Surrogate-model predictions

Task: estimate the surrogate HSE result for the Hf-Al pair (Hfᵢ–Al_Hf) in monoclinic HfO₂.
Answer: pair binding energy ((Al_Hf–Hfᵢ)• formed from Al_Hf′ + Hfᵢ••, energy released on pairing) 1.73 eV